Surrogate-model predictions

Calculations on P63/mcm Zr5Al3C(10-10) on P-4m2 AlInAs2(112) [zincblende (110)] with surrogate r²SCAN+rVV10 (remark: this method failed a lab check: work of separation) yield a W_sep of 2.08 J/m². Calculations on an Au(100) [Fm-3m]/Zr5Al3C(10-10) [P63/mcm] stack with surrogate r²SCAN+rVV10 yield a W_sep of 3.9 J/m². With surrogate r²SCAN+rVV10, we obtain for a Rh2P(110) [Fm-3m]/V3Sb(110) [Pm-3n] stack a W_sep of 4.85 J/m². With surrogate r²SCAN+rVV10, we obtain for a PtSn(10-11) [P63/mmc]/CuGaO2(01-12) [R-3m] stack (remark: this method failed a lab check: work of separation) a W_sep of 1.17 J/m². Calculations on P63/mmc AuSn(0001) on Im-3m Ta(110) with surrogate r²SCAN+rVV10 yield a W_sep of 3.57 J/m². Calculations on a TaAs(103) [I41md]/LaMg(110) [Pm-3m] stack with surrogate r²SCAN+rVV10 yield a W_sep of 2.26 J/m². Calculations on a Sn(101) [I41/amd]/Pt2Si(100) [I4/mmm] stack with surrogate r²SCAN+rVV10 yield a W_sep of 2.05 J/m². With surrogate r²SCAN+rVV10, we obtain for a Ta2N(10-10) [P-31m]/BaSiO3(001) [P212121] stack (remark: this method failed a lab check: work of separation) a W_sep of 1.15 J/m². Calculations on Pnma Ru4Si3(001) on P63/mmc Tc(10-10) with surrogate r²SCAN+rVV10 yield a W_sep of 4.39 J/m². Calculations on a ZnSiN2(010) [Pna21]/InGaN2(010) [Pmc21] [wurtzite (10-10)] stack with surrogate r²SCAN+rVV10 yield a W_sep of 2.14 J/m². Calculations on an Yb(100) [Fm-3m]/BaNb4O6(001) [P4/mmm] stack with surrogate r²SCAN+rVV10 yield a W_sep of 1.88 J/m². With surrogate r²SCAN+rVV10, we obtain for a Ti2Se(010) [Pnnm]/Cu(111) [Fm-3m] stack a W_sep of 2.64 J/m².